Source of all values: a machine-learned model estimating the named method's output, not calculations or measurements. Some random noise has been added.

The predicted neutral-pair binding energy (positive when the pair is more stable than its separate neutral parts) for a complex of Co occupying one Si site and substitutional As on the Si site at nearest-neighbour separation in SiGe, ordered as zinc blende (the real alloy is random), using ML-HSE06, is 1.25 eV.
The ML-HSE06 data give the pair binding energy (energy of the isolated neutral defects minus that of the neutral pair) for the Ru interstitial directly beside Ge substituting for Si in Si as 0.0 eV.
For a system consisting of one Se atom in place of a host Si atom and vanadium at an interstitial site side by side in Si (Fd-3m) (remark: all defects neutral), the ML-HSE06 defect-defect binding energy is 0.95 eV.
Using ML-HSE06, we find that the trapping energy (energy released when the neutral cluster binds one more neutral interstitial) for an interstitial C atom attached to the Te4V cluster in germanium is 0.8 eV.
